These calculated values have been blurred a little, so none is exact

zinc-blende ZnSe, Cr atom at an interstitial site, q = +1, unpaired electrons: 5 by approximate HSE06 -> activation energy for migration (in all three dimensions) 0.54 eV